Predictions of a model fitted to DFT for materials that may not exist:

With ML-HSE06 with spin-orbit coupling where it matters, averaged at 300 K, over all directions, we obtain for LiCoBr3 [R3c] an average hole effective mass (HSE06) of 1.99 mₑ.